Surrogate-model predictions

[ML-estimated r²SCAN+rVV10] Cu (110) [Fm-3m]/RbPrSe₂ (10-14) [R-3m] stack (remark: this method failed a lab check: work of separation): work of separation = 1.03 J/m²
[ML-estimated r²SCAN+rVV10] Pm-3n Nb3Ge(111) on R-3m Sb(0001): work of separation = 2.28 J/m²
[ML-estimated r²SCAN+rVV10] Co₂B (101) [I4/mcm]/HfTe₂ (0001) [P-3m1] stack: work of separation = 0.97 J/m²
[ML-estimated r²SCAN+rVV10] NbN (10-10) [P-6m2]/BeSe (100) [F-43m] stack (remark: this method failed a lab check: work of separation): work of separation = 0.9 J/m²
[ML-estimated r²SCAN+rVV10] Nb₂B₃ (111) [Cmcm]/ZrH₂ (101) [I4/mmm] stack: work of separation = 2.67 J/m²
[ML-estimated r²SCAN+rVV10] YPt₃ (110) [Pm-3m]/Sn (101) [I4₁/amd] stack: work of separation = 3.4 J/m²
[ML-estimated r²SCAN+rVV10] Ti₅Si₃ (10-10) [P6₃/mcm]/C (100) [Fd-3m] stack (remark: this method failed a lab check: work of separation): work of separation = 4.83 J/m²
[ML-estimated r²SCAN+rVV10] Ti₂O (0001) [P-3m1]/NbN (10-10) [P-6m2] stack: work of separation = 5.03 J/m²
[ML-estimated r²SCAN+rVV10] Nb₃S₄ (10-10) [P6₃/m]/Ca₄Sb₂O (001) [I4/mmm] stack (remark: this method failed a lab check: work of separation): work of separation = 1.18 J/m²
[ML-estimated r²SCAN+rVV10] Sb (0001) bonded to V₂C (110) (ζ-Fe2N type) (remark: this method has passed no lab check, and failed one on pairs that react): work of separation = 2.03 J/m²
[ML-estimated r²SCAN+rVV10] ScPt (110) [Pm-3m]/ZnSnP₂ (110) [I-42d] stack (remark: this method failed a lab check: work of separation): work of separation = 2.07 J/m²
[ML-estimated r²SCAN+rVV10] MgO₂H₂ (0001) [P-3m1]/YScO₃ (100) [Pnma] stack: work of separation = 0.79 J/m²
[ML-estimated r²SCAN+rVV10] TiSi₂ (010) [Fddd]/ZrO₂ (001) [P4₂/nmc] stack (remark: this method failed a lab check: work of separation): work of separation = 1.45 J/m²
[ML-estimated r²SCAN+rVV10] VIr₃ (100) [Pm-3m]/ScSi (111) [Cmcm] stack: work of separation = 4.68 J/m²
[ML-estimated r²SCAN+rVV10] TiAl₃ (101) [I4/mmm]/MoO₂ (100) [P2₁/c] stack: work of separation = 2.68 J/m²
[ML-estimated r²SCAN+rVV10] LaH₂ (111) [Fm-3m]/TiIr₃ (111) [Pm-3m] stack: work of separation = 2.94 J/m²
[ML-estimated r²SCAN+rVV10] ZnCN₂ (100) [I-42d]/BaCO₃ (100) [Pnma] stack: work of separation = 0.82 J/m²
[ML-estimated r²SCAN+rVV10] SrMg₂N₂ (10-11) [P-3m1]/Ge (100) [Fd-3m] stack: work of separation = 0.97 J/m²
[ML-estimated r²SCAN+rVV10] I4/mcm Cr5B3(112) on Cmcm YGe(010): work of separation = 3.42 J/m²
[ML-estimated r²SCAN+rVV10] PtGe (001) [Pnma]/CaCl₂ (010) [Pnnm] stack (remark: this method failed a lab check: work of separation): work of separation = 0.34 J/m²
[ML-estimated r²SCAN+rVV10] Ta (110) [Im-3m]/Sr₄P₂O (001) [I4/mmm] stack (remark: this method failed a lab check: work of separation): work of separation = 1.54 J/m²
[ML-estimated r²SCAN+rVV10] Fm-3m NbN(100) on I4/mmm Bi2O2Se(103) (remark: this method failed a lab check: work of separation): work of separation = 1.52 J/m²
[ML-estimated r²SCAN+rVV10] P63/mmc PtSn(10-11) on Fd-3m Si(110) (remark: this method failed a lab check: work of separation): work of separation = 2.61 J/m²
[ML-estimated r²SCAN+rVV10] Fe₃C (110) [Pnma]/PaN (111) [Fm-3m] stack: work of separation = 4 J/m²